Every entry in this file is a machine-learned estimate of what the listed functional would return, not a calculated or measured result. Some random noise has been added.

With surrogate DFT-HSE06, the binding energy (positive if they attract) (between neutral defects) for Ru on Sr's site next to interstitial Mn in tetragonal SrTiO3 (I4/mcm) is 3.4 eV.
If you need the binding energy E_b for neutral defects (energy cost of separating the pair) for a complex of a substitutional Cd impurity at the Ga site and interstitial Cl in wurtzite GaN (#186), surrogate DFT-HSE06 gives about 1.6 eV.
The surrogate DFT-HSE06 data give the binding energy of the complex (neutral pair from neutral constituents, isolated defects minus complex) for an O substitutional on N neighboring a P substitutional on Al (O_N–P_Al) in AlN as 0.1 eV.
With the surrogate DFT-HSE06 functional, the binding energy for neutral defects (isolated defects minus complex) for a fluorine–platinum defect pair (F$_{\mathrm{i}}$–Pt$_{\mathrm{i}}$) in anatase titanium(IV) oxide works out to about 3.09 eV.
Surrogate DFT-HSE06 predicts the association energy for neutral defects (energy released on pairing) for In on Zr's site next to Mo on Zr's site in monoclinic ZrO2 (P21/c) to be about 1.2 eV.
Property: pair binding energy for neutral pair from neutral constituents (energy cost of separating the pair); system: substitutional sodium on the zirconium site next to substitutional cobalt on the zirconium site in baddeleyite (ZrO2); surrogate DFT-HSE06 value: 0.2 eV.
For the niobium–bismuth complex ($\mathrm{Nb_{i}}$–$\mathrm{Bi_{S}}$) in 2H-WS$_{2}$ (P6$_{3}$/mmc, no. 194), surrogate DFT-HSE06 gives the binding energy of the complex (isolated defects minus complex) for neutral pair from neutral constituents as 1.3 eV.
Q: What is the surrogate DFT-HSE06 binding energy of the complex (neutral pair from neutral constituents, positive if bound) for Cu on Ce's site next to Y on Ce's site in ceria (CeO2) (Fm-3m)? A: 0.36 eV.
For the nearest-neighbour pair of an added vanadium atom on top of the layer and a single Al atom replacing Te in 1L-MoTe2, surrogate DFT-HSE06 gives the binding energy (separated minus paired, all defects neutral) as 1.5 eV.
For the pairing energy (isolated neutral defects minus neutral pair, positive if bound) for a pair of adjacent defects in 1L-WS2 comprising Pd occupying one W site and the Cr adatom, the surrogate DFT-HSE06 value is about 4.94 eV.
For interstitial Hf next to interstitial Hf in 3C-SiC (F-43m), we find the surrogate DFT-HSE06 binding energy for neutral pair from neutral constituents (positive = bound) to be about 2.84 eV.
According to surrogate DFT-HSE06, the E_bind (neutral pair from neutral constituents, > 0 is attractive) for a Pt–N defect pair (Ptᵢ–N_O) in baddeleyite (ZrO₂) equals 4.08 eV.
The table lists the surrogate DFT-HSE06 pairing energy (isolated defects minus complex) for neutral pair from neutral constituents for the Zn–Zn complex (ZnMo–ZnMo) in 2H-molybdenum disulfide (P63/mmc) as 0.78 eV.
For the aluminum interstitial adjacent to a substitutional bismuth impurity at the boron site in h-boron nitride, we find the surrogate DFT-HSE06 binding energy for neutral pair from neutral constituents (energy released on pairing) to be 4.5 eV.
The surrogate DFT-HSE06 prediction for the complex binding energy (positive means attraction) for neutral pair from neutral constituents of the complex formed by Nb on the Be site and Bi on the O site (NbBe–BiO) in wurtzite beryllium oxide (P63mc, hexagonal) is about 3.8 eV.
In surrogate DFT-HSE06, the E<sub>b</sub> for neutral pair from neutral constituents (positive = bound) associated with Ru on Al's site next to Te on O's site in α-Al2O3 (R-3c) is about 2.0 eV.
